A fitted model's guesses for materials that may not exist (not calculations).

Crystal; Symmetry; Theory; Lowest unscreened intraband plasma energy over electric-field directions [eV]
ordered Ti₃In₀.₅Al₀.₅; P6̄m2, #187; ML-r2SCAN; 1.50
LaIrGe; I4₁md, #109; ML-r2SCAN; 2.06
SrY2Mg9; R-3m; ML-r2SCAN; 3.68
BaRh₂Sb₂; Pnma, #62; ML-r2SCAN+rVV10; 2.17
TaMoS₄; P6̄m2, #187; ML-r2SCAN+rVV10; 0.49
Cs₂PaW₃O₁₂; R3̄m, #166; ML-r2SCAN; 1.59
Sr₂Al₃In₄Ga; P4̄m2, #115; ML-r2SCAN; 1.84
Sb₄CaAs₃; Pmmn, #59; ML-r2SCAN+rVV10; 1.29
IrAlSb₆; I4/mmm, #139; ML-r2SCAN; 2.27
Ba₃NbAl₈; R3m, #160; ML-r2SCAN; 2.69
Ca₃CuAl₄; Pmmn, #59; ML-r2SCAN; 1.39
Ba9SnBi3Pd2; P21/m; ML-r2SCAN+rVV10; 0.71
ZrTiGa₂Pt₄; C2/m, #12; ML-r2SCAN; 2.68
Ca2Pd3NbGe4; P-4m2; ML-r2SCAN; 1.42
Sr₂Rh₄Sn₃Ga; P4̄m2, #115; ML-r2SCAN; 2.96
Ca₂Pd₆Sn; C2/m, #12; ML-r2SCAN; 3.46
MnPdAu₂; I4/mmm, #139; ML-r2SCAN; 5.30
MnAl₃Fe₃Co₃; Pm3̄m, #221; ML-r2SCAN; 3.36
MnVZn₆; P4/mmm, #123; ML-r2SCAN; 3.70
ZrRhFeAl₄; P3̄, #147; ML-r2SCAN; 1.97
Hf₄Zn₃Ir₉W₅; R3̄, #148; ML-r2SCAN; 1.97
LaTb₄Ti₄In₆Ni; P2/m, #10; ML-r2SCAN; 1.36
La4ZnGa6Sn8Pd; P42/mmc; ML-r2SCAN; 1.99
AlAuZn5; P4/mmm; ML-r2SCAN; 7.32